Machine-learning estimates, not calculations

According to ML-predicted r2SCAN+rVV10, a film of LaRh(001) on CuInSe2(110) (remark: this method failed a lab check: work of separation) has a work of separation W_sep of 1.86 J/m².

According to ML-predicted r2SCAN+rVV10, a film of LaCuO3(11-20) on Sr2GeSe4(100) (remark: this method failed a lab check: work of separation) has a work of separation W_sep of 0.68 J/m².

According to ML-predicted r2SCAN+rVV10, a film of Pt2Te3(0001) on B6As(0001) (remark: this method failed a lab check: work of separation) has a work of separation W_sep of 1.26 J/m².

According to ML-predicted r2SCAN+rVV10, a film of NdCd(111) on BaSiO3(001) (remark: this method failed a lab check: work of separation) has a work of separation W_sep of 1.07 J/m².

According to ML-predicted r2SCAN+rVV10, I4/mcm Fe2B(101) on Fm-3m CoSi2(111) has a work of separation W_sep of 3.86 J/m².

At the ML-predicted r2SCAN+rVV10 level, a film of PaAs(100) on ZnSnP2(110) (remark: this method failed a lab check: work of separation) shows a work of separation W_sep of 1.38 J/m².

At the ML-predicted r2SCAN+rVV10 level, a film of CuAl(10-1) on Fe(110) shows a work of separation W_sep of 3.38 J/m².

At the ML-predicted r2SCAN+rVV10 level, a film of NbB(010) on InTe(111) shows a work of separation W_sep of 2.7 J/m².